Machine-learning estimates for materials that may not exist.

Q: What does ML-r²SCAN give for Ca9 Cr6 Ge3 N11 (Pnma, #62)?
A: The formation enthalpy is -0.96 eV atom⁻¹.

Task: estimate the ML-r²SCAN result for Hf4 Mn1 Ni6 Pt5 Sr2 V1 (P4̄m2, #115).
Answer: formation enthalpy -0.68 eV atom⁻¹

Task: estimate the ML-r²SCAN result for N5 Sr3 Y3 (Cm, #8).
Answer: formation enthalpy -1.30 eV atom⁻¹

Q: What does ML-r²SCAN give for Au9 Cu3 In3 Mg2 (Cmce, #64)?
A: The formation enthalpy is -0.25 eV atom⁻¹.

Q: What does ML-GGA-PBEsol give for Al2 C2 Ca1 (P3̄m1, #164)?
A: The formation enthalpy is -0.28 eV atom⁻¹.

Task: estimate the ML-r²SCAN result for Ga1 Ge2 Mo3 (Pmm2, #25).
Answer: formation enthalpy -0.06 eV atom⁻¹

Q: What does ML-r²SCAN give for Ge3 O14 Si2 Sn3 (P321, #150)?
A: The formation enthalpy is -2.00 eV atom⁻¹.

Task: estimate the ML-r2SCAN+rVV10 result for Co2 S2 V1 (Fd3̄m, #227).
Answer: formation enthalpy -0.48 eV atom⁻¹